MnScInS₃(001) slab in Pnma, #62; ML-r2SCAN; E_vac − E_VBM: 4.92 eV
AgMgVO4 in Pnma, F on O's site; ML-r²SCAN with HSE06 band edges (remark: further charges may be stable); ε(+/0) − Ev: 2.49 eV
Co3Pt in P63/mmc, (10-10) surface; ML-RPBE; RPBE ΔE_ads(*H): -0.36 eV
Ba2NbO3N in Immm; ML-r2SCAN; effective mass of holes: 0.43 m_e
La₂TaBa₂(112) slab in I4/mmm, #139; ML-RPBE; RPBE ΔE_ads(*S): -3.19 eV
Cr2Pd2O7 in C2/c; ML-r²SCAN+U; shear elastic modulus: 78 GPa
Ca₂BiTaO₆ in P4₃32, #212; ML-r2SCAN; high-frequency dielectric constant ε∞: 4.31
In₀.₅Al₀.₁₈₇₅Ga₀.₃₁₂₅As/In₀.₆₈₇₅Al₀.₁₂₅Ga₀.₁₈₇₅As₀.₃₁₂₅P₀.₆₈₇₅ heterostructure on a (001) In₀.₃₇₅Al₀.₆₂₅As substrate; ML-HSE06 with spin–orbit coupling (remark: this method failed a lab check); VBM of In₀.₅Al₀.₁₈₇₅Ga₀.₃₁₂₅As relative to In₀.₆₈₇₅Al₀.₁₂₅Ga₀.₁₈₇₅As₀.₃₁₂₅P₀.₆₈₇₅: 0.26 eV
non-crystalline Ge₁₁Se₇₁Si₁₈; ML-r²SCAN+rVV10 (remark: a learned potential made the glass); volumetric mass density: 3.63 g/cc
non-crystalline SiO₂-BaO-GeO₂-B₂O₃ (35.8 mol% BaO, 21.1 mol% GeO₂ and 5.3 mol% B₂O₃, balance SiO₂); ML-r²SCAN+rVV10 (remark: a learned potential made the glass); formation energy: -2.80 eV atom⁻¹
germanium monoxide in Pmn2₁, #31; ML-r²SCAN+rVV10 (remark: without LO-TO splitting); highest-frequency Γ mode without LO–TO splitting: 602 cm^-1
I4/mmm In(110) on I4/mmm CsAuCl3(001); ML-r²SCAN+rVV10 (remark: this method failed a lab check); work of separation: 0.41 J m-2